# Learned estimates of DFT results for possibly hypothetical materials (not simulated directly)

Within ML-r2SCAN and HSE06, TiAgKF6 [P312, No. 149] is found to have a frequency ω of the strongest infrared-active mode of 492 cm⁻¹.
PtLaSbO6 [P312, No. 149] was studied in ML-DFT (r2SCAN), where its frequency ω of the strongest infrared-active mode equals 495 cm⁻¹.
Within ML-r2SCAN+U and HSE06, Cr2CuBaO8 [R-3, No. 148] is found to have a frequency ω of the strongest infrared-active mode of 865 cm⁻¹.
Within ML-DFT (r2SCAN), Ca3ScSb3 [Pnma] is found to have a frequency ω of the strongest infrared-active mode of 191 cm⁻¹.
Mg2Zn4Te5O [P3m1] was studied in ML-DFT (r2SCAN), where its frequency ω of the strongest infrared-active mode equals 353 cm⁻¹.
Within ML-DFT (r2SCAN), ZnSrO2 [P3121, No. 152] is found to have a frequency ω of the strongest infrared-active mode of 367 cm⁻¹.
Within ML-r2SCAN+rVV10 and r2SCAN, Na2LiPaPdBr11 [P-1] is found to have a frequency ω of the strongest infrared-active mode of 218 cm⁻¹.
Within ML-r2SCAN+U and HSE06, Ba2YMoO6 [C2/m] is found to have a frequency ω of the strongest infrared-active mode of 491 cm⁻¹.
Within ML-DFT (r2SCAN), BaFe3Cu2S6 [P-1] is found to have a frequency ω of the strongest infrared-active mode of 320 cm⁻¹.
Within ML-r2SCAN+rVV10 and r2SCAN, Zr2K2S5 [C2/c, No. 15] is found to have a frequency ω of the strongest infrared-active mode of 211 cm⁻¹.
LaGdBa3S6 [R-3c, No. 167] was studied in ML-r2SCAN+rVV10 and HSE06, where its frequency ω of the strongest infrared-active mode equals 163 cm⁻¹.
Within ML-DFT (r2SCAN), Mg4N2Se [P-1, No. 2] is found to have a frequency ω of the strongest infrared-active mode of 487 cm⁻¹.
Within ML-DFT (r2SCAN), AuKCsF6 [Cm, No. 8] is found to have a frequency ω of the strongest infrared-active mode of 531 cm⁻¹.
LuAsS3 [Pna21, No. 33] was studied in ML-DFT (r2SCAN), where its frequency ω of the strongest infrared-active mode equals 232 cm⁻¹.
C15H15F3O [P21, No. 4] was studied in ML-r2SCAN+rVV10 and r2SCAN, where its frequency ω of the strongest infrared-active mode equals 1659 cm⁻¹.
EuRbBr3 [Pnma, No. 62] was studied in ML-r2SCAN+rVV10 and HSE06, where its frequency ω of the strongest infrared-active mode equals 132 cm⁻¹.
Within ML-DFT (r2SCAN), Ag5ZnBaCs6As5 [F-43m, No. 216] is found to have a frequency ω of the strongest infrared-active mode of 157 cm⁻¹.
Within ML-r2SCAN+U and HSE06, Gd2VSn2GeO10 [P-1] is found to have a frequency ω of the strongest infrared-active mode of 468 cm⁻¹.
Gd3SbO7 [P-421c, No. 114] was studied in ML-DFT (PBEsol), where its frequency ω of the strongest infrared-active mode equals 307 cm⁻¹.
Within ML-r2SCAN+rVV10 and r2SCAN, Bi3Ba8AsSe2 [P21/m, No. 11] is found to have a frequency ω of the strongest infrared-active mode of 118 cm⁻¹.
MgF2 [P42/mnm, No. 136] was studied in ML-r2SCAN and HSE06, where its frequency ω of the strongest infrared-active mode equals 467 cm⁻¹.
Ta2SnO6 [Pba2, No. 32] was studied in ML-PBEsol+U, where its frequency ω of the strongest infrared-active mode equals 421 cm⁻¹.
Within ML-r2SCAN+U and HSE06, CoNa2Te2F [P-3m1, No. 164] is found to have a frequency ω of the strongest infrared-active mode of 233 cm⁻¹.
Within ML-DFT (r2SCAN), Cs2Al2Sb2O7 [P-3m1] is found to have a frequency ω of the strongest infrared-active mode of 742 cm⁻¹.
SrYMg3Ge4N7 [P-1] was studied in ML-DFT (r2SCAN), where its frequency ω of the strongest infrared-active mode equals 585 cm⁻¹.
Sn2Rb2S5 [Pmm2, No. 25] was studied in ML-r2SCAN+rVV10 and r2SCAN, where its frequency ω of the strongest infrared-active mode equals 264 cm⁻¹.
Within ML-r2SCAN+rVV10 and r2SCAN, BiIn9S15 [Imm2, No. 44] is found to have a frequency ω of the strongest infrared-active mode of 192 cm⁻¹.
BiLa3O4Se3 [Amm2, No. 38] was studied in ML-DFT (r2SCAN), where its frequency ω of the strongest infrared-active mode equals 259 cm⁻¹.
Within ML-PBEsol+U, MoVMgLi2F12 [Pm, No. 6] is found to have a frequency ω of the strongest infrared-active mode of 524 cm⁻¹.
Ba2Si2S3O3 [P-42m, No. 111] was studied in ML-DFT (r2SCAN), where its frequency ω of the strongest infrared-active mode equals 810 cm⁻¹.
Pt3Mo4GaCa2O18 [P21/c, No. 14] was studied in ML-r2SCAN+U and HSE06, where its frequency ω of the strongest infrared-active mode equals 666 cm⁻¹.
Within ML-r2SCAN+rVV10 and r2SCAN, Ga2Se5 [Pnnm, No. 58] is found to have a frequency ω of the strongest infrared-active mode of 144 cm⁻¹.